Approximate values from a learned model for known or invented materials (not simulated directly):

We ran ML-r2SCAN+rVV10 on BaGeSe2 in C2/m and found that its effective mass of a hole (m*_h) is 0.8 m0.

We ran ML-r2SCAN on CdSnO3 in R-3 and found that its electron band mass is 0.21 m0.

We ran an ML model of a dielectric-dependent hybrid with spin–orbit coupling on SrSn0.5Ti0.5O3/NaTa0.25Sb0.75O3 on AgNbO3(001) (remark: this method failed a lab check) and found that its conduction band discontinuity ΔE_c (positive if higher in NaTa0.25Sb0.75O3) is -1.5 eV.

When the ScPd3(111)/Sb2Te3(0001) interface is calculated with ML-r2SCAN+rVV10 (remark: this method failed a lab check), the separation work is 1.4 J/m2.

We ran ML-r2SCAN with HSE06 band edges on the Zr2Ga/CdS(0001) interface (remark: this method failed a lab check) and found that its Schottky barrier to the conduction band is -0.4 eV.

When InAs/In0.25Al0.6875Ga0.0625P on AlAs0.8125P0.1875(001) is calculated with ML-HSE06 with spin–orbit coupling (remark: this method failed a lab check), the valence band discontinuity ΔE_v (positive if higher in InAs) is 1.1 eV.

We ran ML-PBEsol on the (001) surface of Ba2PdGe in P21/m and found that its work function is 1.7 eV.

We ran ML-r2SCAN on amorphous SiO2/HfO2 with a mixed-oxide dipole layer (50% Ce, 50% Y) (remark: a learned potential made the glass; this method failed a lab check; the HfO2 is largely crystalline) and found that its V_th shift is -0.45 V.

When Rh migration by the vacancy mechanism in BaRh3 in P63/mmc (path: the easiest) is calculated with ML-r2SCAN on a learned potential's paths, the E_mig is 1.6 eV.

We ran ML-r2SCAN on the (10-4) surface of calcium selenite in P21/m and found that its surface energy γ is 0.4 J/m2.

We ran ML-RPBE on the (013) surface of La3Cu4Sb4 in Immm and found that its H adsorption energy (RPBE) is -0.4 eV.

We ran ML-r2SCAN on SrMnOSe in P63mc and found that its effective mass of a hole (m*_h) is 4 m0.